Machine-learning estimates, not calculations

| Crystal | Case | Functional | Complex binding energy with E_F at mid-gap [eV] |
|---|---|---|---|
| monoclinic HfO2 | Cd substituting for Hf next to P replacing a Hf atom | ML-estimated HSE06 | 0.96 |